Estimated by a model fitted to DFT

Q: What does estimated r²SCAN+rVV10 give for Fm-3m ScS(100) on Fm-3m Co2MnGa(110)?
A: The work of separation is 1.9 J/m².